Machine-learning estimates, not calculations

When Na2S(111) [Fm-3m] covered by TaAs2(20-1) [C2/m] is calculated with ML-estimated r²SCAN+rVV10 (remark: this method failed a lab check: work of separation), the work of separation is 0.41 J/m2.
We ran ML-estimated r²SCAN+rVV10 on InBi(001) [P4/nmm] covered by Ta4N5(001) [I4/m] and found that its work of separation is 0.99 J/m2.